Estimated by a model fitted to DFT

{"compound": "bixbyite In2O3", "space_group": "Ia-3", "system": "Y on In's site next to interstitial Fe", "method": "surrogate HSE06", "complex binding energy (positive = bound) for Y_{In} (q = 0) + Fe_{i} (q = +2) ⇌ (Y_{In}-Fe_{i}) (q = +2) [eV]": 0.14}
{"compound": "Si", "system": "pair made of a substitutional Au dopant and a N interstitial", "method": "ML-HSE06", "complex binding energy (positive = bound) for Fermi level at the valence band maximum [eV]": 0.91}
{"compound": "GaN", "system": "pair made of a substitutional W impurity at the Ga site and a substitutional Zn impurity at the Ga site", "method": "surrogate HSE06", "complex binding energy (positive = bound) for W_{Ga} (q = +3) + Zn_{Ga} (q = -1) ⇌ (W_{Ga}-Zn_{Ga}) (q = +2) [eV]": 1.42}
{"compound": "HfSiO4", "space_group": "I41/amd", "system": "Zn on Si's site next to a vacancy of Hf", "method": "estimated HSE06", "complex binding energy (positive = bound) for Zn_{Si} (q = -1) + V_{Hf} (q = -2) ⇌ (Zn_{Si}-V_{Hf}) (q = -3) [eV]": 0.51}
{"compound": "monoclinic HfO2", "space_group": "P21/c", "system": "vacancy of Hf next to interstitial Co", "method": "estimated HSE06", "complex binding energy (positive = bound) for neutral pair from neutral constituents [eV]": 6.86}
{"compound": "β-Ga2O3", "space_group": "C2/m", "system": "Li on Ga's site next to interstitial O", "method": "estimated HSE06", "complex binding energy (positive = bound) for neutral pair from neutral constituents [eV]": 2.1}
{"compound": "α-quartz SiO2", "space_group": "P3221", "system": "Hf on Si's site next to I on O's site", "method": "ML-estimated HSE06", "complex binding energy (positive = bound) for Hf_{Si} (q = 0) + I_{O} (q = +1) ⇌ (Hf_{Si}-I_{O}) (q = +1) [eV]": 0.62}
{"compound": "ordered Hf0.5Zr0.5O2", "space_group": "Pc, No. 7", "system": "pair made of a substitutional Ag impurity at the Hf site and a substitutional Zn impurity at the Hf site, chemically ordered alloy", "method": "ML-estimated HSE06", "complex binding energy (positive = bound) for Ag_{Hf} (q = -3) + Zn_{Hf} (q = -2) ⇌ (Ag_{Hf}-Zn_{Hf}) (q = -5) [eV]": -0.59}
{"compound": "sapphire (Al2O3)", "system": "pair made of a substitutional Ca impurity at the Al site and a substitutional K impurity at the Al site", "method": "estimated HSE06", "complex binding energy (positive = bound) for Ca_{Al} (q = +1) + K_{Al} (q = +1) ⇌ (Ca_{Al}-K_{Al}) (q = +2) [eV]": 1.33}
{"compound": "beta-Si3N4", "space_group": "P63/m", "system": "interstitial C next to interstitial Cr", "method": "ML-HSE06", "complex binding energy (positive = bound) for Fermi level in the middle of the gap [eV]": 2.16}
{"compound": "4H-SiC", "space_group": "P63mc, No. 186", "system": "pair made of a substitutional Al impurity at the C site and a substitutional P impurity at the C site", "method": "ML-HSE06", "complex binding energy (positive = bound) for Al_{C} (q = -1) + P_{C} (q = +1) ⇌ (Al_{C}-P_{C}) (q = 0) [eV]": 0.33}
{"compound": "monoclinic ZrO2", "space_group": "P21/c", "system": "Cu on Zr's site next to W on Zr's site", "method": "ML-predicted HSE06", "complex binding energy (positive = bound) for Cu_{Zr} (q = 0) + W_{Zr} (q = +2) ⇌ (Cu_{Zr}-W_{Zr}) (q = +2) [eV]": 0.45}
{"compound": "2H-MoS2", "space_group": "P63/mmc, No. 194", "system": "pair made of a substitutional K impurity at the Mo site and a substitutional Mn impurity at the Mo site", "method": "surrogate HSE06", "complex binding energy (positive = bound) for neutral pair from neutral constituents [eV]": 1.15}
{"compound": "C", "space_group": "Fd-3m", "system": "Cl on C's site next to Mg on C's site", "method": "ML-predicted HSE06", "complex binding energy (positive = bound) for Cl_{C} (q = +2) + Mg_{C} (q = -1) ⇌ (Cl_{C}-Mg_{C}) (q = +1) [eV]": 5.82}
{"compound": "zircon-type ZrSiO4", "system": "pair made of a substitutional Cd impurity at the Si site and an O vacancy", "method": "estimated HSE06", "complex binding energy (positive = bound) for Cd_{Si} (q = -1) + V_{O} (q = +2) ⇌ (Cd_{Si}-V_{O}) (q = +1) [eV]": 2.38}
{"compound": "AlN", "system": "pair made of a substitutional Ga impurity at the N site and a substitutional P impurity at the N site", "method": "ML-HSE06", "complex binding energy (positive = bound) for Ga_{N} (q = +3) + P_{N} (q = +1) ⇌ (Ga_{N}-P_{N}) (q = +4) [eV]": 0.91}